At the ML-DFT-r2SCAN level, LaPtPd2Ga4 [R-3m] shows an elastic constant (C33) of 139 GPa.

At the ML-DFT-r2SCAN level, YRhSn4 [Cmcm] shows an elastic constant (C33) of 111 GPa.

According to ML-DFT-r2SCAN, MnSiGeBMo2 [P-62m, No. 189] has an elastic constant (C33) of 314 GPa.

According to ML-DFT-r2SCAN, Ti3NiS6 [P31m, No. 157] has an elastic constant (C33) of 106 GPa.

At the ML-DFT-r2SCAN level, AuPdNi4 [F-43m, No. 216] shows an elastic constant (C33) of 282 GPa.

According to ML-DFT-r2SCAN, Sr2Au3Ga4Pt [P-4m2] has an elastic constant (C33) of 113 GPa.

According to ML-DFT-r2SCAN, DyRbP4O12 [C2/c, No. 15] has an elastic constant (C33) of 88 GPa.

According to ML-DFT-r2SCAN, In2TeS6 [Pnnm, No. 58] has an elastic constant (C33) of 74 GPa.